Approximate values from a learned model for known or invented materials (not first-principles results):

formula & space group & case & functional & remark & ionization potential [eV] \\
\hline
MgMnSiO4 & Cmcm & (110) slab, from the bulk band edges & ML-r²SCAN+U & - & 4.5 \\
Tl2SiTe4 & P2_1/c & (10-1) slab, from the bulk band edges & ML-HSE06 & - & 4.9 \\
PbSe2O5 & C2/c & (010) surface, from the bulk band edges & ML-HSE06 & - & 6.9 \\
CsAgPS3 & C2/m & (001) surface, from the bulk band edges & ML-r²SCAN+rVV10 & - & 4.1 \\
NaTbGeO4 & Pnma & (100) surface, from the bulk band edges & ML-HSE06 & 4f levels left out & 5.9 \\
Sb2Se5 & C2/m & (20-1) slab, from the bulk band edges & ML-r²SCAN+rVV10 & - & 5.2 \\
YBO2Se & Cmc2_1 & (110) slab, from the bulk band edges & ML-r2SCAN & - & 5.5 \\
BaSrCaO3 & C2 & (20-1) slab, from the bulk band edges & ML-HSE06 & - & 4.1 \\
SrCrP2O7 & P-1 & (010) slab, from the bulk band edges & ML-HSE06 & - & 5.9 \\
anti-K2NiF4-type Ca4P2O & - & (101) slab, from the bulk band edges & ML-r²SCAN+rVV10 & - & 2.8 \\
Na3CuSbN2F9 & Pnma & (111) slab, from the bulk band edges & ML-HSE06 & - & 8.1 \\
Zn2Bi2O5 & P-1 & (111) slab, from the bulk band edges & ML-r2SCAN & - & 5.5 \\
Ni5Cr2O8 & Immm & (110) surface, from the bulk band edges & ML-HSE06 & - & 5.7 \\
Mg3Se2Te & Cc & (010) slab, from the bulk band edges & ML-HSE06 & - & 6.5 \\
Cs5(PO4)Se & P4/nmm & (001) slab, from the bulk band edges & ML-r2SCAN & - & 2.1 \\
AgLi2WS4 & P-42m & (001) slab, from the bulk band edges & ML-r2SCAN & - & 4.4 \\